These calculated values have been blurred a little, so none is exact

approximate HSE06 gives the nitrogen-nitrogen pair (N$_{\mathrm{C}}$–N$_{\mathrm{C}}$) in 4H-silicon carbide in No. 186 (remark: N_C–N_C(+1) may not be converged) a (+1/0) CTL below the CBM of 0.05 eV.

approximate HSE06 gives the strontium-tungsten pair (Sr$_{\mathrm{Hf}}$–W$_{\mathrm{Hf}}$) in HZO (HfZrO$_4$) in No. 7 (modeled as an ordered alloy) a (−2/−3) CTL below the CBM of 1.01 eV.

approximate HSE06 gives the sulfur-scandium pair (S$_{\mathrm{O}}$–Sc$_{\mathrm{Hf}}$) in monoclinic hafnium oxide (remark: the host may rearrange around S_O–Sc_Hf(+7); S_O–Sc_Hf(+7) may not be converged; S_O–Sc_Hf(+5) may not be converged; a level of S_O–Sc_Hf may be missing) a (+7/+5) CTL below the CBM of 4.93 eV.